formula  symmetry  method  elastic constant (C12) [GPa]
BaLa2Co  P-3m1  ML-r²SCAN  19
rhombohedral H6 K1 Nb1  R-3  ML-r²SCAN  12
monoclinic O12 Pt1 Ru5  C2/m  ML-r2SCAN+U+rVV10  101
cubic Ba1 F6 Pd1  Fm-3m  ML-r²SCAN  14
orthorhombic Ir1 Ru5 Zr6  Immm  ML-r²SCAN  133
tetragonal Fe2 Ge1 Se4 Zn1  I-4  ML-r²SCAN  48
rhombohedral Ir1 Ni3 Sc4  R-3m  ML-r²SCAN  97
monoclinic Ca1 Sc1 Zr1  Cm  ML-r²SCAN  23
cubic Pd15 Pt3 Sb3 Sn7 V8  F-43m  ML-r²SCAN  117
orthorhombic Ac1 Ni1 Zn2  Pnma  ML-r²SCAN  52
cubic Au1 Ge1 V6  Pm-3  ML-r²SCAN  79
Mg5Li  Cmmm  ML-r²SCAN  24